Values estimated by a neural network for known or invented materials (not simulated directly).

[ML-r²SCAN] Ni2ZnSi in Fm-3m, (331) surface: workfunction = 4.68 eV
[ML-HSE] AgCoPO4 in Pnma: predicted Eg = 3.65 eV
[ML-DD-RSH-CAM] Na3SbO3 in I-43m, Pa_Sb defect (remark: further charges may be stable): donor level (0/+) above Ev = 3.62 eV
[ML-r2SCAN+rVV10 with HSE06 band edges] monolayer WSSe (S side down)/Sn(100) interface (remark: this method failed a lab check): Schottky barrier to the conduction band = 0.49 eV
[ML-r2SCAN with HSE06 band edges] Co2P/4H-SiC(0001) Schottky contact (remark: this method failed a lab check): Schottky barrier to the conduction band = 1.31 eV
[an ML model of the study of adsorption in HSE06 (starting from r2SCAN's structures)] MgAlSbS(10-11) slab in R3m: ΔE_S* (HSE06) = -0.85 eV
[ML-r²SCAN] ErCo12B6 in R-3m: elastic shear modulus = 120 GPa
[ML-r²SCAN] ScV3O9 in C2/c: clamped-ion dielectric permittivity ε(∞) = 3.76